{"formula": "LiNi2", "sg": "I4/mcm, no. 140", "xc": "ML-r2SCAN meta-GGA", "colour CIELAB (L*)": 82.9}
{"formula": "Cu5Ga3GeLa12Y3", "sg": "Cm, no. 8", "xc": "ML-r2SCAN meta-GGA", "colour CIELAB (L*)": 81.1}
{"formula": "Ca2Ru2Th", "sg": "I4/mmm, no. 139", "xc": "ML-r2SCAN meta-GGA", "colour CIELAB (L*)": 76.2}
{"formula": "Ca2N4NbZr2", "sg": "P4/mmm, no. 123", "xc": "ML-r2SCAN meta-GGA", "colour CIELAB (L*)": 68.0}
{"formula": "CaPtCuAl2", "sg": "I-4m2", "xc": "ML-r2SCAN meta-GGA", "colour CIELAB (L*)": 88.4}
{"formula": "Br6PtRa2Sc", "sg": "Fm-3m, no. 225", "xc": "ML-r2SCAN meta-GGA", "colour CIELAB (L*)": 40.2}
{"formula": "AlCaSn6", "sg": "P4/mmm, no. 123", "xc": "ML-r2SCAN meta-GGA", "colour CIELAB (L*)": 92.6}
{"formula": "Bi2InLa", "sg": "P2_1, no. 4", "xc": "ML-r2SCAN meta-GGA", "colour CIELAB (L*)": 80.6}
{"formula": "SbSnTi5", "sg": "P4/mmm, no. 123", "xc": "ML-r2SCAN meta-GGA", "colour CIELAB (L*)": 76.3}
{"formula": "PdPtTe2", "sg": "P321, no. 150", "xc": "ML-r2SCAN meta-GGA", "colour CIELAB (L*)": 80.9}
{"formula": "Cu2Ni7PdPt14", "sg": "I222, no. 23", "xc": "ML-r2SCAN meta-GGA", "colour CIELAB (L*)": 86.3}
{"formula": "Pt5Zn3", "sg": "Cmmm, no. 65", "xc": "ML-r2SCAN meta-GGA", "colour CIELAB (L*)": 82.5}
{"formula": "NbRh5Ti6", "sg": "Immm, no. 71", "xc": "ML-r2SCAN meta-GGA", "colour CIELAB (L*)": 82.0}
{"formula": "S3Sb", "sg": "Cmcm, no. 63", "xc": "ML-r2SCAN+rVV10", "colour CIELAB (L*)": 65.0}
{"formula": "ordered Hf0.5Zr2.5C2", "sg": "C2/m, no. 12", "xc": "ML-r2SCAN meta-GGA", "colour CIELAB (L*)": 72.2}
{"formula": "BiCGd4Ge", "sg": "C2, no. 5", "xc": "ML-r2SCAN meta-GGA", "colour CIELAB (L*)": 69.5}